Rough figures, taken from calculations and perturbed at random

Within approximate HSE, nitrogen on the oxygen site in monoclinic zirconia is found to have a transition level above valence band (+5/+4) of 0.93 eV.